Surrogate-model predictions

With ML-estimated HSE06, we obtain for In on Si's site next to a vacancy of Si in 4H-SiC (space group P63mc) a pairing energy (In_{Si}^1- + V_{Si}^3- → (In_{Si}–V_{Si})^4-, isolated defects minus complex) of -0.91 eV.